Output of a DFT surrogate for real and hypothetical materials (not simulated directly):

We ran ML-r2SCAN meta-GGA on Sr7Li3In2Si14Ni7Pd7 (space group Pmmm) and found that its universal anisotropy factor A<sub>U</sub> is 0.225.

We ran ML-r2SCAN meta-GGA on MnY6Ge2 (space group P-62m) and found that its universal anisotropy factor A<sub>U</sub> is 0.41.

We ran ML-r2SCAN meta-GGA on MoZn<sub>2</sub> (space group Cmcm, orthorhombic) and found that its universal anisotropy factor A<sub>U</sub> is 0.39.

We ran ML-r2SCAN meta-GGA on YZr21Al15Zn7Ni7Pd19 (space group Amm2) and found that its universal anisotropy factor A<sub>U</sub> is 0.55.

We ran ML-r²SCAN+U on Ba3Mn7Sb2Pt6O27 (space group P4/mmm) and found that its universal anisotropy factor A<sub>U</sub> is 0.213.

When Li2BeSnS4 (space group I-42m) is calculated with ML-r2SCAN meta-GGA, the universal anisotropy factor A<sub>U</sub> is 0.87.

We ran ML-r2SCAN meta-GGA on ThFeWP2 (space group I-4m2) and found that its universal anisotropy factor A<sub>U</sub> is 0.97.

When FeHf<sub>8</sub>Ti<sub>8</sub>Zn<sub>7</sub> (space group P2<sub>1</sub>/c, monoclinic) is calculated with ML-r2SCAN meta-GGA, the universal anisotropy factor A<sub>U</sub> is 0.71.

We ran ML-r2SCAN meta-GGA on BaP<sub>4</sub>YZn<sub>4</sub> (space group P4/mmm, tetragonal) and found that its universal anisotropy factor A<sub>U</sub> is 0.77.

When Li<sub>7</sub>Mn<sub>20</sub>O<sub>40</sub> (space group P1, triclinic) is calculated with ML-r²SCAN+U, the universal anisotropy factor A<sub>U</sub> is 0.69.

When InLi<sub>3</sub>N<sub>2</sub> (space group Ia-3, cubic) is calculated with ML-r2SCAN meta-GGA, the universal anisotropy factor A<sub>U</sub> is 0.077.

When RuMgCuO4 (space group Imma) is calculated with ML-r2SCAN meta-GGA, the universal anisotropy factor A<sub>U</sub> is 0.93.

We ran ML-r2SCAN meta-GGA on FeLa<sub>6</sub>Si<sub>4</sub>Sn<sub>7</sub> (space group C2/m, monoclinic) and found that its universal anisotropy factor A<sub>U</sub> is 0.52.

When Ga<sub>2</sub>Ir<sub>5</sub>Si<sub>3</sub>SrY<sub>2</sub> (space group Cm, monoclinic) is calculated with ML-r2SCAN meta-GGA, the universal anisotropy factor A<sub>U</sub> is 0.40.

When As<sub>6</sub>HfMoTa<sub>4</sub> (space group P3m1, trigonal) is calculated with ML-r2SCAN meta-GGA, the universal anisotropy factor A<sub>U</sub> is 0.79.

When NbPtZn<sub>5</sub> (space group P4/mmm, tetragonal) is calculated with ML-r2SCAN meta-GGA, the universal anisotropy factor A<sub>U</sub> is 0.87.